Neural-network predictions.

compound & symmetry & functional & electron mass m* in the basal (ab) plane [m_e] \\
\hline
LiNbO3 & R-3m & ML-r²SCAN & 1.27 \\
ZnZr2SnSe6 & R3 & ML-r²SCAN & 1.07 \\